Machine-learning estimates, not calculations

CeO2 (110) on a RbCaF3 (110) substrate; ML-estimated r2SCAN+rVV10; interfacial work of separation 0.87 J/m²